orthorhombic ZrIr in Pmma, iridium–zirconium anti-site defect pair, charge: 0
functional: ML-r2SCAN
swap energy ΔE_swap for two nearby atoms: 3.16 eV

amorphous Si47Y24Ta20Ti9 oxide
functional: ML-HSE06
remark: a learned potential made the glass
predicted E_g including tail states: 4.78 eV

CaFeCoB6 in Imm2, (110) surface
functional: ML-r2SCAN
γ_surf: 2.08 J m⁻²

orthorhombic SbNb3O10 in Fddd
functional: ML-r2SCAN+U
average electron effective mass: 0.79 m_0

melt-quenched amorphous As3Sb26Se71
functional: ML-r2SCAN
remark: a learned potential made the glass
zero-frequency dielectric constant: 21.2

CuHg2Be2GaTe6 in P3c1
functional: ML-r2SCAN and r2SCAN+rVV10
electronic part of the relative permittivity (ε_el): 10.8

cubic bismuth stannate (Bi2Sn2O7) in Fd-3m, Bi diffusion via vacancies, ion charge: 3, path: the easiest
functional: ML-HSE06 on a learned potential's paths
activation energy for migration: 2.63 eV

tetragonal Sr2EuI6 in I4_1cd
functional: ML-r2SCAN+rVV10
average electron effective mass: 0.66 m_0

(211)-oriented tetragonal Fe7Ni surface in I4/mmm
functional: ML-r2SCAN
E_vac − E_F: 4.16 eV

monoclinic P8O17 in P2_1/m, H in an interstitial position, optimal growth conditions for forming the defect
functional: ML-r2SCAN with HSE06 band edges
remark: further charges may be stable
defect formation energy E^f for a mid-gap Fermi level: 1.37 eV

cubic Ni3TiTe4 in P-43m
functional: ML-r2SCAN
bulk modulus K: 38.2 GPa

Cd(0001)/KMgF3(110) interface
functional: ML-r2SCAN+rVV10 with HSE06 band edges
E_c − E_F at the interface: 3.06 eV